Values estimated by a neural network for real and hypothetical materials.

ML-r²SCAN+rVV10 run on Sb(01-12)/SnO monolayer finished: unrelaxed work of separation = 0.3 J/m²
ML-r²SCAN+rVV10 with HSE06 band edges run on Zn9GeS10 [Ima2], substitutional chlorine impurity at the sulfur site (Cl_S) (remark: further charges may be stable) finished: transition level above valence band (+1/0) = 2.1 eV